These calculated values have been blurred a little, so none is exact

formula & symmetry & case & theory & complex binding energy for total charge +2 [eV] \\
\hline
wurtzite AlN & P63mc & N vacancy and a single Mg atom replacing Al on neighbouring sites & approximate HSE06 & 2.29 \\